Surrogate-model predictions

{"compound": "monoclinic ZrO2", "space_group": "P21/c", "system": "S_O substitution beside Na at a Zr site", "method": "ML-estimated HSE06", "binding energy (positive if they attract) (Na_Zr(-1) + S_O(+2) → Na_Zr–S_O(+1)) [eV]": 3.56}
{"compound": "orthorhombic Si2N2O", "system": "1NN complex of substitutional C on the O site with Te occupying one N site", "method": "estimated HSE06", "remark": "shallow levels aren't counted", "(-1/-3) level measured from the valence band maximum [eV]": 6.18}
{"compound": "monoclinic HfO2", "system": "nearest-neighbour pair of a single Mg atom replacing Hf and the Fe_i defect", "method": "ML-HSE06", "remark": "shallow levels aren't counted", "ε(0/-1) above the valence band maximum [eV]": 3.02}
{"compound": "cubic GaAs", "system": "extra, interstitial Cl atom paired with a Li atom at an interstitial site", "method": "ML-predicted HSE06", "binding energy (positive if they attract) (Cl_i(-1) + Li_i(+1) → Cl_i–Li_i(0)) [eV]": 0.64}
{"compound": "hcp Co", "system": "Te on Co moving with a neighbouring V_Co", "method": "surrogate r2SCAN", "migration barrier [eV]": 0.97}
{"compound": "h-BN", "system": "K occupying one B site and Al occupying one B site side by side", "method": "ML-HSE06", "remark": "shallow levels aren't counted", "thermodynamic charge transition level (0/-1) from the valence band [eV]": 2.54}
{"compound": "CuAu-I ordered InGaAs2", "system": "complex of Al on the Ga sublattice and the Sn-on-In substitution at nearest-neighbour separation, an ordered alloy", "method": "ML-HSE06", "binding energy in the neutral charge state [eV]": -0.02}
{"compound": "Ge-I", "system": "one I atom in place of a host Ge atom as a nearest neighbour of the K-on-Ge substitution", "method": "ML-estimated HSE06", "remark": "shallow levels aren't counted", "ε(+1/0) above the valence band maximum [eV]": 0.2}
{"compound": "GeO2", "space_group": "P42/mnm", "system": "interstitial Be diffusion, rutile, charge +2", "method": "ML-predicted HSE06", "hopping barrier for long-range diffusion [eV]": 0.71}
{"compound": "rhombohedral LaAlO3", "system": "N on the O sublattice paired with Ca substituting for La at nearest-neighbour distance", "method": "ML-predicted HSE06", "binding energy (positive if they attract) (Ca_La(0) + N_O(+4) → Ca_La–N_O(+4)) [eV]": 1.05}
{"compound": "silicon", "system": "Li_i-Si_i complex", "method": "ML-estimated HSE06", "remark": "shallow levels aren't counted", "position of the 0/-1 level above the VBM [eV]": 0.88}
{"compound": "2H-MoS2", "system": "complex of magnesium in place of one molybdenum atom and a molybdenum atom at an interstitial site", "method": "ML-HSE06", "binding energy (positive if they attract) (Fermi level at the conduction band's bottom) [eV]": 2.17}